Surrogate-model predictions

compound  space group  case  theory  result
wurtzite AlN  P63mc  manganese interstitial paired with an O_i interstitial  ML-HSE06  energy released by the reaction Mn_i(+1) + O_i(0) → Mn_i–O_i(+1) 1.52 eV
4H-SiC  -  tin at a silicon site paired with a F_i interstitial  ML-estimated HSE06  binding energy at E_F = mid-gap 0.19 eV
α-quartz SiO2  -  Al_Si-V_Si pair  surrogate HSE06  complex binding energy, Al_Si(-1) + v_Si(-3) → Al_Si–v_Si(-4) -1.33 eV
hafnon (HfSiO4)  -  Sc on the Si sublattice as a nearest neighbour of a single W atom replacing Si  ML-predicted HSE06  binding energy with pair and constituents neutral 3.79 eV
cubic BAs  -  beryllium substituting for boron beside a Ba_B substitution  estimated HSE06  binding energy (positive if they attract) (between neutral defects) 1.28 eV
α-Al2O3  -  Mo occupying one Al site with the Be_i defect as its nearest neighbour  ML-predicted HSE06  binding energy for Mo_Al(+2) + Be_i(+2) → Mo_Al–Be_i(+4) -1.45 eV
β-Si3N4  -  Ta_Si-Ti_Si complex  ML-HSE06  binding energy (positive if they attract) (Fermi level at mid-gap) 0.34 eV
β-Ga2O3  -  nearest-neighbour pair of one Ti atom in place of a host Ga atom and P substituting for Ga  surrogate HSE06  energy lowering upon pairing, P_Ga(+1) + Ti_Ga(0) → P_Ga–Ti_Ga(+1) 0.32 eV
diamond cubic Si  -  Se at a site normally held by Si and the F interstitial side by side  ML-HSE06  association energy for Se_Si(0) + F_i(+1) → Se_Si–F_i(+1) 1.49 eV
2H-WSe2  P63/mmc  interstitial chromium beside a chlorine atom occupying a selenium site  ML-HSE06  stabilization energy of the pair in Cl_Se(0) + Cr_i(+1) → Cl_Se–Cr_i(+1) 0.55 eV
ZB GaAs  -  In substituting for Ga as a nearest neighbour of the Fe_Ga substitutional defect  ML-estimated HSE06  binding energy (positive if they attract) (Fe_Ga(0) + In_Ga(0) → Fe_Ga–In_Ga(0)) 0.04 eV
antiferrodistortive SrTiO3  -  complex of Zn substituting for Sr and a H interstitial  estimated HSE06  binding energy evaluated at the host's own trapped hole's level 0.42 eV
baddeleyite-type HfO2  -  P substituting for Hf beside a Nb atom occupying a Hf site  ML-estimated HSE06  binding energy (positive if they attract) (Nb_Hf(0) + P_Hf(-1) → Nb_Hf–P_Hf(-1)) 0.21 eV
monoclinic ZrO2  P21/c  C in place of one O atom paired with a Cu_Zr substitution  ML-estimated HSE06  binding energy (attraction positive) for C_O(+1) + Cu_Zr(-2) → C_O–Cu_Zr(-1) 3.17 eV
CuAu-I ordered InGaAs2  P-4m2  Be on In's site next to Zn on In's site, an ordered alloy  ML-estimated HSE06  binding energy, neutral complex from neutral partners -0.32 eV
diamond-cubic Ge  Fd-3m  Ga substituting for Ge paired with Sb in place of one Ge atom  estimated HSE06  pair binding energy (Ga_Ge(-1) + Sb_Ge(+1) → Ga_Ge–Sb_Ge(0)) 0.44 eV
MgO  Fm-3m  Mg vacancy next to interstitial Cl  ML-predicted HSE06  neutral-state association energy 5.2 eV
sinoite (Si2N2O)  -  As on N's site next to interstitial H  surrogate HSE06  energy released by the reaction As_N(0) + H_i(-1) → As_N–H_i(-1) 0.56 eV
wurtzite ZnO  -  Si_Zn substitution paired with a Li interstitial  ML-HSE06  binding energy evaluated at mid-gap -1.03 eV
HfZrO4  Pc  single W atom replacing Hf next to the Al-on-Zr substitution, an ordered alloy  ML-predicted HSE06  complex binding energy, Al_Zr(0) + W_Hf(+2) → Al_Zr–W_Hf(+2) 0.35 eV
zinc-blende InP  -  S_P-In_i pair  estimated HSE06  binding energy (attraction positive) for S_P(+1) + In_i(+1) → S_P–In_i(+2) -0.24 eV
bixbyite In2O3  -  complex of the Ag-on-In substitution and a single Zr atom replacing In at nearest-neighbour separation  surrogate HSE06  binding energy of the neutral pair 2.05 eV
hexagonal La2O3  -  Ga on La's site next to Hf on La's site  ML-HSE06  binding energy (positive if they attract) (between neutral defects) 0.49 eV
cubic diamond (C)  -  nearest-neighbor pair of a manganese interstitial and a Cl_i interstitial  estimated HSE06  charge-neutral pair binding energy 2.95 eV
c-BN  -  substitutional calcium on the boron sublattice paired with tungsten in place of one boron atom  ML-estimated HSE06  complex binding energy, Ca_B(-1) + W_B(0) → Ca_B–W_B(-1) 0.59 eV